{"compound": "NiPTe", "space_group": "Pbca", "method": "ML-r2SCAN", "shear modulus [GPa]": 49}
{"compound": "MgAg2GeTe2Se2", "space_group": "C2, monoclinic", "system": "(001) slab, from the bulk band edges", "method": "ML-r2SCAN+rVV10", "valence band maximum below the vacuum level [eV]": 5.4}
{"compound": "TiZr4HfN8", "space_group": "R-3m, rhombohedral", "system": "vacancy on the N sublattice (V_N)", "method": "ML-r2SCAN with HSE06 band edges", "remark": "further charges may be stable", "donor level (0/+1) above Ev [eV]": 1.6}
{"compound": "amorphous Se70As14Si6Sb5S5", "method": "ML-r2SCAN+D3", "remark": "a learned potential made the glass", "ΔE_form [eV/atom]": -0.1}
{"compound": "1L-PdSe2 supported on CoSi2(111)", "method": "ML-r2SCAN+rVV10", "ideal work of separation (unrelaxed) [J/m^2]": 2.1}
{"compound": "Co2Zn2Al5Sc4Sr2", "space_group": "Imm2, orthorhombic", "method": "ML-r2SCAN", "B0 [GPa]": 63}
{"compound": "TaAlO4", "space_group": "Pnc2, orthorhombic", "method": "ML-HSE06", "ε_inf": 4.1}
{"compound": "Re(0001) on TiN(001) (rock salt structure)", "method": "ML-r2SCAN+rVV10", "remark": "this method failed a lab check", "ideal work of separation [J/m^2]": 2.8}